Compound & Symmetry & Functional & Energy width ΔE of the hyperbolic window [eV] \\
\hline
Hg1 O6 Rh2 & P-31m, no. 162 & ML-r²SCAN & 0.00 \\
Pd4 Ru1 Sc5 & P4/mmm, no. 123 & ML-r²SCAN & 0.00 \\
Ca4 Cu1 Mn1 Nb2 & Cmc2₁, no. 36 & ML-r²SCAN & 0.00 \\
N1 Pd2 Zr4 & I4₁/amd, no. 141 & ML-r²SCAN & 0.00 \\
Sc1 Sr1 Zn2 & Pnma, no. 62 & ML-r²SCAN & 0.00 \\
Mo1 Sn1 Ta2 & P4/nmm, no. 129 & ML-r²SCAN & 0.00 \\
PdAu4Sc3 & I4/mmm & ML-r²SCAN & 0.00 \\
Ta3Ni2IrPt3 & P-62m & ML-r²SCAN & 0.00 \\
Al25 Ti3 & R-3m, no. 166 & ML-r²SCAN & 0.00 \\
HfNb2C3 & P-3m1 & ML-r²SCAN & 0.00 \\
La2ZnPd4Si3 & P4/mmm & ML-r²SCAN & 0.00 \\
Ag1 Sn1 Tb1 & P6₃mc, no. 186 & ML-r²SCAN & 0.00 \\
Ag3 Co2 Ga2 Ru4 Zn1 & Cmc2₁, no. 36 & ML-r²SCAN & 0.00 \\
La2Y2HfAlIr4 & Immm & ML-r²SCAN & 0.00 \\
As4 Ca1 Hf1 La2 & P2/m, no. 10 & ML-r2SCAN+rVV10 & 0.00 \\
Nb6Ir5Ga & Immm & ML-r²SCAN & 0.00 \\
La2Pd4SbGe3 & P-4m2 & ML-r²SCAN & 0.00 \\
Ca1 Ge1 Ni1 & I4/m, no. 87 & ML-r²SCAN & 0.00 \\
Ta2 Th3 & I4/mmm, no. 139 & ML-r²SCAN & 0.00 \\
In5 Pt2 Sc1 & Immm, no. 71 & ML-r²SCAN & 0.00 \\
Pd1 Sc2 Si2 & P-42c, no. 112 & ML-r²SCAN & 0.00 \\
As2 Ge3 Sb1 & Immm, no. 71 & ML-r2SCAN+rVV10 & 0.00 \\
ordered Ba₀.₅Ca₀.₅MgGe₂ & Cmcm, no. 63 & ML-r²SCAN & 0.03 \\
Rh1 Sn1 Zr4 & I422, no. 97 & ML-r²SCAN & 0.00 \\